Estimates, from a fitted model

# ML-estimated Young's modulus [gigapascals]; ML-estimated thermal conductivity [W m⁻¹ K⁻¹]; ML-estimated melting point [kelvins]
SiNb2S7 (Pa-3, No. 205), 52 2.09 1200
DyHo2SbO7, 222 1.50 2300
ScY3, 64 11.8 1600
Si0.026Ge0.966Sn0.0079Sb0.0001, 110 11.7 960
BaCl2·H2O, 32.9 1.17 710
V8Ti2C9O, 403 17.8 2600
H2N, 16.8 4.27 250
Ti0.36Ta0.43V0.147Nd0.063C, 456 14.3 2900
AgB (Pnma, No. 62), 133 44.5 1300
C3Rh2Er2, 165 13.1 1800
Gd2Zn2SiO7, 146 2.13 1800
Mg6Ge, 57 28.5 860
Ti0.6Zr0.4N, 423 48.8 3100
Pd3In, 143 56 1600
TiC0.22N0.78, 468 51 3200
BaInRh4, 110 9.9 1600
Mo2Al2C, 251 13.4 1900
Ag5TlO4, 40.1 1.26 1000
Sn3WS6, 37.4 1.34 1000
WCoNi, 306 25.9 1700
NaP3H2O9 (P-1, No. 2), 46.4 1.68 690
Hf0.22Ta0.78C0.94, 498 39.5 4000
Ba2Mn9Ge4C6, 164 3.33 1500
RbTl3H12N2, 17.0 1.11 440
LiLaNi3B3F19, 62 2.05 890
AlCa2NSn, 101 8.4 1400
Hf7Ti7Mn3N3 (Fm-3m, No. 225), 215 6.1 1900
Y2Co6B29, 393 25.2 2100
NaKGe2H4S7, 23.3 1.09 620
YC10, 286 48.3 2200
Ti0.2V0.8C, 473 29.5 3000
Hf0.11Zr0.89B2, 514 107 3400